Surrogate-model predictions for materials that may not exist (not calculations)

monoclinic RaVF₇ (P2₁/m) | ML-HSE06 | real part of the refractive index 1.59
monoclinic GeAs₂O₄ (P2₁/c) | ML-r2SCAN and r2SCAN+rVV10 | real part of the refractive index 2.0
rhombohedral Hg₂In₂O₅ (R3m) | ML-r2SCAN | real part of the refractive index 2.3
orthorhombic Rb₂Se₂ (Pbam) | ML-HSE06 | real part of the refractive index 1.9
monoclinic CsAcSnS₃ (P2₁/m) | ML-r2SCAN and r2SCAN+rVV10 | real part of the refractive index 2.2
AgGaSiO4 (R3c) | ML-r2SCAN, of the electrons alone, at long wavelengths | real part of the refractive index 1.63
tetragonal ordered Rb₀.₅Li₀.₅Br (P4/nmm) | ML-HSE06 | real part of the refractive index 1.65
orthorhombic Ba₃Cu₂SnGe₂O₁₁ (Fddd) | ML-HSE06 | real part of the refractive index 1.9
rhombohedral Hf₂Ni₂AlSb (R-3) | ML-r2SCANh, of the electrons alone, at long wavelengths | real part of the refractive index 4.4
monoclinic potassium hexahydroxostannate (P2₁/c) | ML-HSE06 | real part of the refractive index 1.58
triclinic copper(II) hexafluoroarsenate (P-1) | ML-HSE06 | real part of the refractive index 1.46
tetragonal ordered Mg₀.₅Cd₀.₅Se (P-4m2) | ML-HSE06 | real part of the refractive index 2.2
NaInS2 (R-3m) | ML-HSE06 | real part of the refractive index 2.3
tetragonal HgSc₅Cr₅F₃₀ (I-4) | ML-r2SCAN+U and HSE06 | real part of the refractive index 1.56
Hg5Al3F19 (I4/m) | ML-HSE06 | real part of the refractive index 1.60
triclinic MnGaO₃ (P-1) | ML-HSE06 | real part of the refractive index 2.1
rhombohedral HgCaO₂ (R-3m) | ML-HSE06 | real part of the refractive index 1.9
tetragonal MgBeZn₂S₄ (I-42m) | ML-HSE06 | real part of the refractive index 2.2
monoclinic PtSiSeS₂ (C2/m) | ML-HSE06 | real part of the refractive index 2.5
tetragonal NbMoO₄ (I4₁md) | ML-HSE06 | real part of the refractive index 2.9
triclinic BiSSe₂ (P1) | ML-r2SCAN and r2SCAN+rVV10 | real part of the refractive index 3.5
cubic indium digermanate (Fd-3m) | ML-HSE06, of the electrons alone, at long wavelengths | real part of the refractive index 2.0
N (Pnnm) | ML-HSE06 | real part of the refractive index 1.44
Cr3Fe3O8 (Pm) | ML-HSE06 | real part of the refractive index 2.4
double perovskite NaBa₂ReO₆ | ML-HSE06 | real part of the refractive index 2.0
orthorhombic CaGaAsSO₂ (P2₁2₁2₁) | ML-r2SCAN | real part of the refractive index 2.2
hexagonal Ba₂Zn₂Sb₂O (P6₃/mmc) | ML-r2SCAN | real part of the refractive index 3.2
YSc4N5 (I4/m) | ML-r2SCAN | real part of the refractive index 3.2
B2 potassium bromide | ML-r2SCAN and r2SCAN+rVV10 | real part of the refractive index 1.66
rhombohedral FrUF₆ (R-3) | ML-r2SCAN+U and HSE06 | real part of the refractive index 1.48
monoclinic vanadium oxyphosphate (C2/c) | ML-r2SCAN | real part of the refractive index 2.3